WC3OS2Cl7 (space group Pc) | ML-r2SCAN+U+rVV10 | electron effective mass: 11.5 electron masses
MgLuAlS4 (space group Imma) | ML-r2SCAN | electron effective mass: 0.33 electron masses
Ca2Cr3O8 (space group P-1, #2) | ML-r2SCAN+U | electron effective mass: 4.5 electron masses
CaPrCrO4 (space group Cmc2_1, #36) | ML-r2SCAN+rVV10 | electron effective mass: 0.93 electron masses
KNaCl2 (space group Cmcm, #63) | ML-r2SCAN+rVV10 | electron effective mass: 0.44 electron masses
Ga2SnP6Pb6S19 (space group P3, #143) | ML-HSE06 with spin-orbit coupling where it matters, over all directions | electron effective mass: 0.83 electron masses
BaZr(IO3)6 (space group P-1, #2) | ML-r2SCAN | electron effective mass: 1.96 electron masses
RbCdAuSe2 (space group Cmme, #67) | ML-r2SCAN+rVV10 | electron effective mass: 0.37 electron masses
TiCdSi2SbBrO8 (space group Cmcm, #63) | ML-r2SCAN+rVV10 | electron effective mass: 7.0 electron masses
Ba2GdTiCr5O18 (space group C2, #5) | ML-r2SCAN+U | electron effective mass: 9.8 electron masses
Sc3Be3Te7S2 (space group Pca21) | ML-r2SCAN | electron effective mass: 0.92 electron masses
Sr2LaRuO6 (space group P21/c) | ML-r2SCAN+U | electron effective mass: 1.17 electron masses
Rb2SbPd2F13 (space group Pna2_1, #33) | ML-r2SCAN | electron effective mass: 7.0 electron masses
Ca(YF4)2 (space group P-3m1, #164) | ML-r2SCAN+rVV10 | electron effective mass: 1.42 electron masses
Ba8SrB3MoI3O15 (space group C2/m, #12) | ML-r2SCAN | electron effective mass: 7.2 electron masses
C24H40FeN2O4 (space group P-1, #2) | ML-r2SCAN+rVV10 | electron effective mass: 16.2 electron masses